# Predictions of a model fitted to DFT for possibly hypothetical materials

Lu-Mg-Sn compound LuMgSn (I4/mmm) by ML-r2SCAN meta-GGA (remark: without LO-TO splitting) → highest optical phonon frequency at Γ 252 cm-1
La6AlGaGe2S14 (P63) by ML-r2SCAN meta-GGA → low-frequency dielectric constant 17.2
BeGeN$_{2}$ (P-31c), (0001) facet, from the bulk band edges by ML-HSE06 hybrid DFT → ionization potential (IP) 6.73 eV
Ta-Ni compound TaNi (I4$_{1}$md), (Ni_Ta + Ta_Ni) defect complex, charge: 0 by ML-r2SCAN meta-GGA → antisite pair formation energy (nearby sites) 2.66 eV
LuNi$_{4}$P$_{2}$ (lutetium nickel phosphide) (P4$_{2}$/mnm) by ML-HSE06 hybrid DFT → predicted bandgap energy 0.00 eV
SrI$_{2}$ (strontium iodide) (Pnnm) by ML-r²SCAN+D4 → low-frequency dielectric constant 6.22
Sc-Au-Ga compound Sc$_{3}$Au$_{4}$Ga$_{2}$ (C2/m), (1 0 0) facet by ML-DFT (PBEsol) → γ$_{surf}$ 1.35 J/m2
Sn6TeS5 (C2/m) by ML-r²SCAN+rVV10 → E$_{f}$ -0.40 eV per atom
Hf$_{6}$Sn$_{5}$C$_{10}$ (hafnium tin carbide) (P42$_{1}$2) by ML-r2SCAN meta-GGA → E$_{f}$ -0.38 eV per atom
Al0.6875Ga0.3125Sb/Hg0.125Zn0.1875Mg0.6875Se on InP(001) by ML-HSE06 with spin–orbit coupling (remark: this method failed a lab check) → conduction-band offset (Hg$_{0.125}$Zn$_{0.1875}$Mg$_{0.6875}$Se minus Al$_{0.6875}$Ga$_{0.3125}$Sb) -0.50 eV
KAuF$_{6}$ (potassium gold fluoride) (R-3) by ML-r2SCAN meta-GGA → valence-band hole effective mass 6.3 m0
SrCaCrNbO$_{6}$ (Pc) by ML-r²SCAN+U (remark: without LO-TO splitting) → highest optical phonon frequency at Γ 826 cm-1
Mg$_{3}$LaSb$_{3}$ (magnesium lanthanum antimonide) (P2$_{1}$3) by ML-HSEsol (remark: without LO-TO splitting) → highest optical phonon frequency at Γ 259 cm-1
Ba$_{2}$ZrO$_{4}$ (barium zirconium oxide) (I4/mmm), antisite Zr on the Ba sublattice (Zr$_{\mathrm{Ba}}$) by ML-r²SCAN with HSE06 band edges (remark: further charges may be stable) → trap level E$_{t}$ − E$_{v}$ (0/+) 4.44 eV
single-layer SnSe$_{2}$ in contact with ZrSiSe by ML-r²SCAN+rVV10 with HSE06 band edges (remark: this method failed a lab check) → electron injection barrier 0.21 eV
La$_{2}$CCl (P6$_{3}$/mmc) by ML-r2SCAN meta-GGA → electrical resistivity at 300 K 74 μΩ·cm